| Formula | Symmetry | Case | Functional | Remark | Result |
|---|---|---|---|---|---|
| Al2 As4 Sr3 | C2/c | As vacancy (VAs) | ML-DD-RSH-CAM | further charges may be stable | transition level above valence band (0/-1) 1.46 eV |
| crystalline Zr₃Ni/HfO₂ interface, with 4.5 O/nm² at the interface | - | - | ML-r²SCAN | a learned potential made the glass | unrelaxed work of separation 3.67 J/m² |
| cubic Ni₃Ge (100)/cubic AlAs (100) interface | - | - | ML-r2SCAN+rVV10 with HSE06 band edges | this method failed a lab check | electron barrier 1.22 eV |
| Fr3 Se4 V1 | I4̄3m | - | ML-r2SCAN+rVV10 | - | mean electron effective mass 2.08 electron masses |
| Al1 Cu1 Sc1 | Imma | - | ML-r²SCAN | - | formation energy -0.45 eV per atom |
| Bi1 Li1 O4 Ti1 | P2₁/c | - | ML-DD-r2SCANH with spin-orbit coupling | - | estimated band gap 4.11 eV |
| SrFe2MoPd2Pt5 | I4/mmm | (116) surface | ML-r²SCAN | - | work function 4.20 eV |
| Cl6 Cs1 La1 Li2 | R3 | - | ML-r2SCAN+rVV10 | - | hole mass 7.2 m_e |
| Al3 As3 Hg1 Se1 | Pmn2₁ | (230) surface | ML-r²SCAN | - | surface energy 0.56 J/m² |
| Bi5 O8 Rb1 | C2/m | (201̄) surface | ML-r²SCAN | - | ionization potential 4.57 eV |
| rhombohedral Bi (0001)/antifluorite Mg₂Si (111) interface | - | - | ML-r2SCAN+rVV10 with HSE06 band edges | this method failed a lab check | electron barrier 0.31 eV |
| amorphous Al73Pd27 oxide | - | - | ML-r2SCAN+rVV10 | a learned potential made the glass | density 4.14 g/cm³ |
| In0.75Al0.25As/In0.125Al0.3125Ga0.5625P on GaSb(001) | - | - | ML-HSE06 + SOC | this method failed a lab check | hole barrier from the first layer into the second -0.03 eV |
| InGa2N3 | Cmc21 | interstitial H | ML-HSE | further charges may be stable | transition level above valence band (+1/0) 2.17 eV |
| Ir3 P4 Pd2 Rh1 | P4̄m2 | - | ML-r²SCAN | - | plasma frequency 3.96 eV |
| Cs1 Ga1 In4 Pt3 | P6/mmm | - | ML-r2SCAN+rVV10 | - | estimated band gap 0.00 eV |
| La1 Sc3 Se6 | P2₁/m | Ga replacing La (GaLa) | ML-DD-RSH-CAM | further charges may be stable | transition level above valence band (0/-1) 0.96 eV |
| Al2 Mn1 O4 | I4₁/amd | (110) surface, from the bulk band edges | ML-r2SCAN+U | - | ionization potential 5.40 eV |
| Ag4 Sr1 Zn3 | P4/mmm | - | ML-r²SCAN | - | shear modulus 17.5 GPa |
| rhombohedral PdCoO₂ (0001)/tetragonal CuGaSe₂ (110) interface | - | - | ML-r2SCAN+rVV10 with HSE06 band edges | this method failed a lab check | electron barrier 0.44 eV |
| Ba2 Ge1 O4 | Pnma | - | ML-r²SCAN | - | mean linear thermal expansion at 300 K 14.7 ppm/K |
| PtGe₂/F-terminated diamond (001) contact | - | - | ML-r2SCAN with HSE06 band edges | this method failed a lab check | electron barrier 1.61 eV |
| Hg2 Mg1 S3 | Imm2 | antisite S on the Hg sublattice (SHg) | ML-HSE | further charges may be stable | transition level above valence band (+1/0) 0.70 eV |
| Ba2Pt6AlSi | R-3m | - | ML-r²SCAN | - | bulk modulus 115 GPa |
| Cu1 F8 Hg1 Na2 | P1̄ | - | ML-r²SCAN | - | bulk modulus 34.5 GPa |
| C1 Cu1 Ge1 | P3̄m1 | (101̄2) surface | ML-BEEF-vdW, on RPBE's structures | - | adsorption energy of S by BEEF-vdW -0.78 eV |
| Cr (110)/Si-terminated La₂SiO₅ (010) | - | - | ML-r2SCAN+rVV10 | this method failed a lab check | work of separation 1.39 J/m² |
| ZrNiSi | P4122 | (100) surface | ML-r²SCAN | - | work function 3.98 eV |
| Be1 F6 Lu1 Tl1 | P2₁/m | - | ML-HSE | - | estimated band gap 6.69 eV |
| CdZnSe2 | Pmn21 | Li on Cd's site, in the growth that favours it most | ML-r2SCAN+rVV10 with HSE06 band edges | further charges may be stable | formation energy with Fermi level in mid gap 0.04 eV |
| Mg7Cd56GeO64 | Cm | - | ML-HSE | - | estimated band gap 0.44 eV |
| ordered In₀.₂₅Ga₀.₇₅N | P3m1 | Si replacing Ga (SiGa) | ML-HSE | further charges may be stable | transition level above valence band (+1/0) 1.82 eV |